Estimates, from a fitted model

Each compound, then its ML-estimated volume per atom V₀ [Å³ per atom]
CeC5 11.3
Ag3W2F14 14.7
Ge5H8S3 17.0
Zr5As3 [#193] 19.6
P3Co2 12.8
KCaF4 15.6
Cr3F8 12.5
VC0.8N0.2 9.1
Ag2Cd7P8I6 27
Fe2Ag6C4SO16 12.2
CaScOF 14.3
Co7C3 9.3
Li2B5FeO10 9.1
Ag3Mg3V2F12 12.7
C7N8BClO3 [#2] 15.2
Lu2H6S3O12 [#161] 11.3
Ce2Te3MoO13 14.6
Sr2YAlTe5 33
Cs2Zn3P4O14 16.1
RbRhSe2 24
H6C6IO 11.9
Hf0.79Ti0.21Bi0.5H0.5O3 12.1
K4Pd5Cl9 25
Tb2SbO2 19.7